Neural-network predictions for known or invented materials (not calculations).

The (201) facet of intermetallic NaV2Zn12Cu11 (space group P4/nmm) was studied in an ML model of the study of adsorption in HSE06+D4 (starting from r²SCAN's structures), where its energy of adsorption of sulfur from D4-corrected HSE06 equals -2.33 eV.

glassy Se0.82As0.18 was studied in ML-r²SCAN+rVV10 (remark: a learned potential made the glass), where its Young's modulus (Y) equals 12.6 GPa.

Within ML-r²SCAN+rVV10, glassy Ga0.7Zn0.17P0.13O1.55 (remark: a learned potential made the glass) is found to have a mass density (ρ) of 4.74 g/cc.

Ge2As2O7 (space group P-1) was studied in ML-r²SCAN, where its total (electronic + ionic) dielectric constant equals 6.32.

Within ML-r²SCAN, a neutral Pd-site vacancy in intermetallic Ca2Pd2In (space group C2/c) (under palladium-rich conditions) is found to have a defect formation energy of 1.73 eV.

Within ML-r²SCAN, the (031) facet of yttrium scandium iron silicide Y6ScFe2Si4 (space group Amm2) is found to have a ΔE_Cl* (r2SCAN) of -3.24 eV.

Within ML-HSE, S on O's site in MgO2 (space group Pa-3) (remark: further charges may be stable) is found to have a (1+/0) donor level above the valence band of 1.29 eV.

Within an ML model of the study of a defect (r²SCAN, against HSE06's band edges), the Rh interstitial in Al2CTe (space group I-42d) (remark: further charges may be stable) is found to have a ΔH_f of the defect at E_F = E_VBM + E_g/2 in its most favorable growth limit of 3.53 eV.

Within ML-r²SCAN+D4, Y4As2PS (space group P2/m) is found to have an estimated band-gap energy of 0.00 eV.

ZnO(10-10) with a WB2 overlayer was studied in ML-r²SCAN with HSE06 band edges (remark: this method failed a lab check), where its n-type barrier height equals -0.19 eV.

HoMnAsSe (space group Pmn21) was studied in ML-r²SCAN+rVV10, where its formation energy per atom equals -1.37 eV atom⁻¹.

Within ML-r²SCAN, the indium gallium sulfide InGa2S4 (space group Fd-3m) is found to have a rigidity modulus of 14.5 GPa.

Within ML-r²SCAN, K in Ru at 700 K is found to have a ΔG_seg (bulk → GB) of -1.71 eV.

Within ML-r²SCAN, the magnesium phosphide Mg5P6 (space group Pm) is found to have a formation energy per atom of -0.54 eV atom⁻¹.

Within ML-HSE, Ca2Ir2CuGe3 (space group Cm) is found to have an estimated band-gap energy of 0.00 eV.

Within ML-r²SCAN+rVV10 with HSE06 band edges, I41/amd TiO2(101) on P-3m1 HfS2(0001), fit 2 is found to have a valence band lineup (TiO2 measured from HfS2) of -1.64 eV.